orthorhombic LiYB2 in Pnma was studied in ML-DFT-r2SCAN, where its zero point energy equals 75 meV/atom.
Within ML-DFT-r2SCAN, rhombohedral Zr3CuIr4Rh3 in R3 is found to have a zero point energy of 28 meV/atom.